Estimates for ideal, clean interfaces

cubic Ag (100)/orthorhombic ScSi (001) by estimated r2SCAN+rVV10 -> work of separation 1.77 J/m²